Surrogate-model predictions

* 2H-moly disulfide (P63/mmc, hexagonal), Sc_Mo-Be_i pair: ML-estimated HSE06 pair binding energy (Fermi energy at the valence band edge, positive = bound) 1.5 eV
* monoclinic hafnium(IV) oxide (P21/c, monoclinic), Mg_Hf-Mn_Hf pair: ML-estimated HSE06 pair binding energy (Fermi energy at the conduction band edge, positive = bound) -1.15 eV
* rutile GeO2 (P42/mnm), S on O's site next to interstitial F: estimated HSE06 (remark: shallow levels aren't counted) E_c − ε(1+/1-) 2.02 eV
* monoclinic hafnium zirconate (HfZrO4) (Pc, monoclinic), Na_Hf-Sc_Hf pair, ordered alloy: surrogate HSE06 (remark: shallow levels aren't counted) E_c − ε(0/1-) 4.55 eV
* 4H-SiC (P63mc), Mg on Si's site next to Zn on Si's site: ML-predicted HSE06 pair binding energy (Fermi energy at mid-gap, positive = bound) -0.91 eV
* YF3 (Pnma), Sb migration by the interstitial mechanism, orthorhombic, charge +3: ML-estimated r²SCAN migration barrier 1.75 eV
* fluorite calcium difluoride, C_i-Ni_i pair: estimated HSE06 (remark: shallow levels aren't counted) ε(1-/2-) − E_v 9.07 eV
* α-SnO (P4/nmm), Ga on Sn's site next to interstitial Cl: surrogate HSE06 pair binding energy (Ga_Sn^1- + Cl_i^1+ ⇌ (Ga_Sn-Cl_i)^0, positive = bound) 0.75 eV
* cubic carbon (C) (Fd-3m, cubic), S_C-Be_i pair: ML-estimated HSE06 pair binding energy (Fermi energy at the valence band edge, positive = bound) -2.27 eV
* germanium (Ge), F_Ge-v_Ge pair: estimated HSE06 (remark: shallow levels aren't counted) ε(1+/0) − E_v 0.06 eV
* monoclinic gallium sesquioxide, Hf_Ga-Cl_i pair: surrogate HSE06 (remark: shallow levels aren't counted) ε(1+/0) − E_v 2.98 eV
* monoclinic zirconium(IV) oxide, Mg_Zr-Sn_Zr pair: ML-predicted HSE06 pair binding energy (Mg_Zr^2- + Sn_Zr^2- ⇌ (Mg_Zr-Sn_Zr)^4-, positive = bound) -0.41 eV
* tetragonal hafnium(IV) silicate (HfSiO4) (I41/amd, tetragonal), Si_Hf-Ta_Hf pair: estimated HSE06 (remark: shallow levels aren't counted) ε(1-/2-) − E_v 5.52 eV
* zinc-blende boron nitride, F_i-N_i pair: ML-estimated HSE06 pair binding energy (F_i^1- + N_i^0 ⇌ (F_i-N_i)^1-, positive = bound) 0.99 eV
* β-trisilicon tetranitride (P63/m, hexagonal), interstitial oxygen diffusion, charge state +2: surrogate r²SCAN migration barrier 1.34 eV
* SnO2 (P42/mnm), Ti migration by the interstitial mechanism, rutile, charge +2: estimated r²SCAN migration barrier 1.03 eV
* corundum aluminum(III) oxide (R-3c, rhombohedral), oxygen-vacancy-assisted migration of oxygen-site phosphorus, charge state +3: surrogate r²SCAN migration barrier 2.48 eV
* bixbyite diindium trioxide, Be_In-Si_In pair: ML-HSE06 pair binding energy (Be_In^1- + Si_In^1+ ⇌ (Be_In-Si_In)^0, positive = bound) 0.64 eV
* elemental silicon (Si), complex formed by an interstitial oxygen atom and an interstitial vanadium atom: ML-estimated HSE06 pair binding energy (Fermi energy at the valence band edge, positive = bound) 0.58 eV
* wurtzite GaN (P63mc), Ag on Ga's site next to Mg on Ga's site: ML-predicted HSE06 pair binding energy (Ag_Ga^2- + Mg_Ga^1- ⇌ (Ag_Ga-Mg_Ga)^3-, positive = bound) -0.89 eV
* aluminium nitride (AlN), Ge_Al-Sr_Al pair: ML-estimated HSE06 (remark: shallow levels aren't counted) E_c − ε(2+/1+) 5.29 eV
* hexagonal La2O3 (P-3m1), C on La's site next to N on O's site: ML-HSE06 pair binding energy (Fermi energy at the conduction band edge, positive = bound) -0.25 eV
* wurtzite beryllium monoxide (P63mc, hexagonal), Ga_O-Co_i pair: ML-HSE06 pair binding energy (Ga_O^2+ + Co_i^2+ ⇌ (Ga_O-Co_i)^4+, positive = bound) -0.79 eV
* 2H-tungsten(IV) selenide (P63/mmc, hexagonal), Mo_W-Ni_i pair: ML-estimated HSE06 (remark: shallow levels aren't counted) ε(1+/0) − E_v 0.79 eV